| compound | space group | case | theory | energy of formation [eV] |
|---|---|---|---|---|
| Ta₄TiN₃ | R3̄m, no. 166 | neutral N vacancy, N-rich conditions | ML-r2SCAN meta-GGA | 2.5 |
| IrAl₆O₁₂ | R3̄, no. 148 | neutral Ir vacancy, Ir-rich conditions | ML-r2SCAN meta-GGA | 9.2 |
| Rh₂S₃O₁₂ | R3̄, no. 148 | neutral S vacancy, S-rich conditions | ML-r2SCAN meta-GGA | 7.4 |
| TiNa₂S₃ | C2/m, no. 12 | neutral Ti vacancy, Ti-rich conditions | ML-r²SCAN+rVV10 | 7.3 |